{"compound": "amorphous SiO₂/HfO₂ stack with an oxide layer whose cations are 50% gadolinium and 50% zirconium at a combined areal density of 10.9×10¹⁴ cm⁻²", "method": "ML-r2SCAN", "remark": "a learned potential made the glass; this method failed a lab check; the HfO2 is largely crystalline", "Vt shift [V]": -0.257}
{"compound": "amorphous SiO2/HfO2 with an oxide layer of 50% Pm and 50% Sr", "method": "ML-r2SCAN", "remark": "a learned potential made the glass; this method failed a lab check; the HfO2 is largely crystalline", "Vt shift [V]": -0.912}